# Machine-learning estimates for materials that may not exist (not calculations)

ML-r²SCAN+rVV10 shifted to the HSE06 gap run on KIn2NpCl6 (C2/m) finished: V-number = 23.7
ML-r2SCAN run on CrAgPbSe₃ (P2₁/m) finished: widest phononic band gap = 10 1/cm